ML-r2SCAN+rVV10 predicts that amorphous Hf61Zr39 oxynitride with 36% N (remark: a learned potential made the glass) has a formation energy per atom of -2.9 eV per atom. ML-r2SCAN+rVV10 gives amorphous Al34Mg28Zr20Ta18 oxide (remark: a learned potential made the glass) a formation energy per atom of -3.2 eV per atom. ML-r2SCAN+rVV10 predicts that 51.8ZrO₂-37.3HfO₂-3.6Al₂O₃-7.3TeO₂ glass (mol%) (remark: a learned potential made the glass) has a formation energy per atom of -3.5 eV per atom. ML-r2SCAN+rVV10 gives amorphous Al40Hf31Si29 oxynitride with 11% N (remark: a learned potential made the glass) a formation energy per atom of -3.1 eV per atom. ML-r2SCAN+rVV10 predicts that amorphous Ge54P46 (remark: a learned potential made the glass) has a formation energy per atom of 0.1 eV per atom. ML-r2SCAN+rVV10 predicts that 92.5ZrO₂·7.5Bi₂O₃ glass (remark: a learned potential made the glass) has a formation energy per atom of -3.4 eV per atom. ML-r2SCAN+rVV10 predicts that 96.9SiO₂·3.1Ga₂O₃ glass (remark: a learned potential made the glass) has a formation energy per atom of -2.9 eV per atom. ML-r2SCAN+rVV10 predicts that Ta₃₅Sb₂₅Se₄₀ glass (remark: a learned potential made the glass) has a formation energy per atom of -0.4 eV per atom. ML-r2SCAN+rVV10 predicts that 38ZnO-37BaO-17WO₃-8SnO₂ glass (mol%) (remark: a learned potential made the glass) has a formation energy per atom of -2.3 eV per atom. ML-r2SCAN+rVV10 predicts that 63HfO₂-37SrO glass (mol%) (remark: a learned potential made the glass) has a formation energy per atom of -3.6 eV per atom. ML-DFT (r2SCAN) predicts that Co₅₀Zr₂₀Fe₁₂B₁₈ glass (remark: a learned potential made the glass) has a formation energy per atom of -0.1 eV per atom. ML-DFT (r2SCAN) predicts that Mo₆₃Bi₂₃Ti₁₁N₃ glass (remark: a learned potential made the glass) has a formation energy per atom of 0.3 eV per atom. ML-r2SCAN+rVV10 predicts that 32Y₂O₃-19.7Al₂O₃-36.1HfO₂-12.3Ta₂O₅ glass (mol%) (remark: a learned potential made the glass) has a formation energy per atom of -3.6 eV per atom. ML-r2SCAN+rVV10 predicts that amorphous Lu62Si38 oxynitride with 47% N (remark: a learned potential made the glass) has a formation energy per atom of -2.5 eV per atom. ML-r2SCAN+rVV10 predicts that In₁₀Ba₁₀Se₈₀ glass (remark: a learned potential made the glass) has a formation energy per atom of -0.3 eV per atom. ML-r2SCAN+rVV10 gives amorphous Al49B40Ga11 oxide (remark: a learned potential made the glass) a formation energy per atom of -2.8 eV per atom.